ML estimates for real and hypothetical materials:

Q: What does ML-r2SCANh give for LuScGeO$_{5}$ in Pc?
A: The ε(0) is 12.

Task: estimate the ML-r2SCAN meta-GGA result for the CsPr(SO$_{4}$)$_{2}$ (2$\bar{1}$0) surface in P$\bar{1}$ (from the bulk band edges) (remark: 4f levels left out).
Answer: ionization energy 7.7 eV